Estimated by a model fitted to DFT

Fm-3m La(100) on Fm-3m Al(110) was studied in surrogate r²SCAN+rVV10, where its work per unit area to separate the interface into two free surfaces equals 2.4 J/m2. fcc Pt(110) with a cubic V3Si(110) overlayer was studied in surrogate r²SCAN+rVV10, where its work per unit area to separate the interface into two free surfaces equals 7 J/m2.